Machine-learning estimates, not calculations

estimated r2SCAN+rVV10 gives Tl(0001) bonded to C-terminated antiperovskite-structured Ti3AlC(001) (remark: this method has passed no lab check, and failed one on pairs that react) a work of separation of 1.5 J/m².
estimated r2SCAN+rVV10 gives tetragonal Nb4O5(101) grown on rhombohedral NaYS2(0001) (remark: this method failed a lab check: work of separation) a work of separation of 1.26 J/m².
estimated r2SCAN+rVV10 gives cubic Co2MnSi(111) grown on fcc Th(111) a work of separation of 3.98 J/m².
estimated r2SCAN+rVV10 gives tetragonal CuAl2(110) grown on cubic ScPd3(111) a work of separation of 3.53 J/m².